Machine-learning estimates for real and hypothetical materials (not simulated directly).

We ran ML-DFT-HSE06 on S8Sb5Tl [#7] and found that its predicted bandgap energy is 2.08 eV.
When CsGaGe4Se10 [#82] is calculated with ML-DFT-HSE06, the predicted bandgap energy is 2.84 eV.
When CaN2W [#11] is calculated with ML-DFT-HSE06, the predicted bandgap energy is 0.00 eV.
When Ba2CuO6Te [#139] is calculated with ML-DFT-HSE06, the predicted bandgap energy is 3.01 eV.
We ran ML-DFT-HSE06 on Al10Bi7S24Sb [#139] and found that its predicted bandgap energy is 2.05 eV.
When K4O12SbTa2U [#146] is calculated with ML-DFT-HSE06, the predicted bandgap energy is 3.29 eV.
When C16H15Cl2TeO2Cr [#2] is calculated with ML-DFT-HSE06, the predicted bandgap energy is 3.28 eV.
We ran ML-DFT-HSE06 on As2K2LiTi [#72] and found that its predicted bandgap energy is 1.59 eV.
When BaHInPb [#156] is calculated with ML-DFT-HSE06, the predicted bandgap energy is 0.43 eV.
We ran ML-evGW0 on Sr3Pa4Cu2Pb4O18 [R-3] and found that its predicted bandgap energy is 2.91 eV.
We ran ML-DFT-HSE06 on BiPTe3 [Fdd2] and found that its predicted bandgap energy is 0.76 eV.
When GeMg2O10SiTi2 [#5] is calculated with ML-DFT-HSE06, the predicted bandgap energy is 4.57 eV.
When ScZr3N5 [P21/m] is calculated with ML-DFT-HSE06, the predicted bandgap energy is 1.21 eV.
When La2Sb5Se9Sn4 [#1] is calculated with ML-DFT-HSE06, the predicted bandgap energy is 0.00 eV.
We ran ML-HSEsol on Na8Ag8Bi7GaCl40 [P-1] and found that its predicted bandgap energy is 3.71 eV.
When Gd4LaNiO12Re [#2] is calculated with ML-DFT-HSE06, the predicted bandgap energy is 2.62 eV.
We ran ML-DFT-HSE06 on CdF6MoTl2 [#225] and found that its predicted bandgap energy is 2.02 eV.
When Al2NbTe6V [#15] is calculated with ML-DFT-HSE06, the predicted bandgap energy is 0.42 eV.
We ran ML-DFT-HSE06 on NbSe8Si3 [#6] and found that its predicted bandgap energy is 0.77 eV.
We ran ML-DFT-HSE06 on Zr2Hf2IrPtAlSn [Cc] and found that its predicted bandgap energy is 1.22 eV.
We ran ML-DFT-HSE06 on O8PbThV2 [#142] and found that its predicted bandgap energy is 3.95 eV.
We ran ML-DFT-HSE06 on NbPd2Sn2Y [#31] and found that its predicted bandgap energy is 0.52 eV.
When LaNaTe2 [#122] is calculated with ML-GW (G0W0@r2SCAN), the predicted bandgap energy is 2.89 eV.
We ran ML-DFT-HSE06 on C7H8CuIP2O [#2] and found that its predicted bandgap energy is 3.26 eV.
We ran ML-DFT-HSE06 on Cs3IO5 [#129] and found that its predicted bandgap energy is 3.41 eV.
When Y2Mn2Te5 [Immm] is calculated with ML-DFT-HSE06, the predicted bandgap energy is 1.08 eV.
When Sr3Mg3Te2O12 [P222] is calculated with ML-DFT-HSE06, the predicted bandgap energy is 4.67 eV.
We ran ML-GW (G0W0@r2SCAN) on MgNNa [#216] and found that its predicted bandgap energy is 2.52 eV.
We ran ML-DFT-HSE06 on HfVW7S17 [R32] and found that its predicted bandgap energy is 0.53 eV.
When H6IrRbSr [#216] is calculated with ML-DFT-HSE06, the predicted bandgap energy is 4.61 eV.
When FO2V [#4] is calculated with ML-G0W0 with spin-orbit coupling, the predicted bandgap energy is 3.51 eV.
When CuGdHgS5Zn2 [#1] is calculated with ML-DFT-HSE06, the predicted bandgap energy is 1.90 eV.